As$_2$VO$_6$ in P4$_2$/mnm, neutral missing vanadium atom, under vanadium-rich conditions | ML-r2SCAN+U | formation enthalpy: 5.47 eV
Os$_2$TcI$_3$Br$_9$ in P-1 | ML-r2SCAN+rVV10 | hole effective mass m$_p$*: 3.9 m_0